# Learned estimates of DFT results for possibly hypothetical materials

W on AlGaSb2 (001) | ML-r2SCAN | interfacial energy 1.73 J m-2
Zr (0001) (P63/mmc)/Sr2Nb2O7 (010) (Cmc21) interface | ML-r2SCAN+rVV10 with HSE06 band edges (remark: this method failed a lab check) | Schottky barrier height for electrons -0.02 eV
KNbO3/BaSn0.5Ge0.5O3 on a (001) BaSn0.5Ge0.5O3 substrate | an ML model of a dielectric-dependent hybrid + spin-orbit coupling (remark: this method failed a lab check) | Ec(BaSn0.5Ge0.5O3) - Ec(KNbO3) -1.08 eV
glassy Ge-Sr-Mg-O (cation ratio Ge:Sr:Mg = 38:31:31) | ML-r2SCAN (remark: a learned potential made the glass) | formation energy E_f -2.68 eV/atom